Output of a DFT surrogate (not simulated directly).

[ML-HSE06 + SOC] junction between In₀.₃₁₂₅Ga₀.₆₈₇₅As₀.₂₅Sb₀.₇₅ and InAs, (001) orientation, at the in-plane lattice constant of InP: predicted band gap of InAs = 0.338 eV
[ML-r2SCAN] Zr₁₁C₈O₃(101̄) surface [C2/m]: half the trace of the surface stress tensor (tensile positive) = 2.87 N/m
[ML-r2SCAN] Ti₂Pd₂IrPtZn₂ [P4̄m2]: shear-wave speed cs = 1.65 km/s
[ML-r2SCAN+rVV10] IInZn2 [C2/m], (001) surface: half the trace of the surface stress tensor (tensile positive) = 0.18 N/m
[ML-r2SCAN+rVV10] MoO2I2 [P4/mmm]: absorption cross section per particle volume (C_abs/V) for a small sphere immersed in water, 700 to 1350 nm = 5.25 μm²/μm³
[ML-r2SCAN] BaV₂O₆ (barium metavanadate) [P1̄]: formation enthalpy with spin-orbit coupling = -2.81 eV/atom
[ML-HSE06+D3] ZnInAsS [R3m]: predicted Eg (with SOC) = 0.94 eV
[ML-r2SCAN+rVV10] ScSe(100) on top of Ni₃Sn₄(100): d_min (film–substrate) = 2.30 Å
[ML-r2SCAN+U shifted to the HSE06 gap] BeMoF₆ [C2/m]: RI (long-wavelength limit) = 1.563
[ML-r2SCAN] La₈Y₄Ta₆Ni₃Ir₃ [P4/mmm]: C33 = 105 GPa
[ML-r2SCAN] La₃Au₃Ir₈ [C2/m]: formation enthalpy with spin-orbit coupling = -0.54 eV/atom
[ML-r2SCAN] BAl₃Sb₄ [P4̄3m]: maximum thin-film energy harvesting figure of merit = 0.09 GPa
[ML-r2SCAN] ScMg₄Rh₅ [P4/mmm]: mean imaginary dielectric constant ε₂ due to interband transitions at wavelengths of 800 to 2500 nm = 21.9
[ML-r2SCAN] Sr₂CeZn₇In₃ [P4/mmm]: lowest-energy plasmon = 11.7 eV
[ML-r2SCAN] Ca₄Al₂Ir₃Rh₃ [Pmna]: lowest unscreened intraband plasma energy over electric-field directions = 2.15 eV
[ML-r2SCAN] Nb₁₂PtGa₅C₆ [Amm2]: cohesive energy (E_coh) = 6.60 eV/atom
[ML-r2SCAN] AgGeScO4 [Imma]: shear-wave speed cs = 2.90 km/s
[ML-r2SCAN] Mg₅U₅RhAu [Pm]: reflectance at a wavelength of 450 nm = 58.6 %
[ML-r2SCAN] CaZr₃ [Cmcm]: root-mean-square Fermi velocity = 2.81 ×10⁵ m/s
[ML-r2SCAN] La₅PtGa₂ [Pbam]: average speed of sound = 1.66 km/s
[ML-DD-r2SCANH with spin-orbit coupling] Gd₂Zn₂O₅ [Pca2₁]: offset of the lowest direct gap above the band gap computed with DD-r²SCANH = 0.003 eV
[ML-r2SCAN] Ti₃Be₂In₃ [R3̄m]: DOS at the Fermi level = 0.422 per eV per atom
[ML-r2SCAN] Ca3Hg2In4 [C2/m]: absorptive part of the interband relative permittivity at 5 eV = 4.09
[ML-r2SCAN+U+rVV10] CoCrCl₆ [C2]: magnetic transition temperature from mean-field theory (MFT) = 18.5 K
[ML-r2SCAN] InPd₅Sn₂ [C2/c]: mean imaginary dielectric constant ε₂ due to interband transitions at wavelengths of 800 to 2500 nm = 33.3
[ML-r2SCAN] ZrTa3C4 [C2/m]: absorptive part of the interband relative permittivity at 1.25 eV = 9.9
[ML-r2SCAN+rVV10] Y₃NiN [P2/m]: spin polarization of the current = 5 %
[ML-r2SCAN] spinel mercury chromium selenide: F_vib(600 K) = -167 meV/atom
[ML-r2SCAN+rVV10] Ca4MnBe3Sb2P8 [P1]: spin polarization of the density of states at the Fermi level = 11 %
[ML-r2SCAN] ZnSbF₅ [P2₁/c]: cohesive energy (E_coh) = 3.69 eV/atom
[ML-r2SCAN+rVV10, against HSE06's band edges] PbO (lead monoxide) [Pbcm], copper incorporated on the lead sublattice: deepest defect level measured from the nearest band edge = 1.23 eV
[ML-r2SCAN+rVV10] C2/c Cu6Sn5(100) on I23 Bi12GeO20(100): interface dipole barrier = 0.67 eV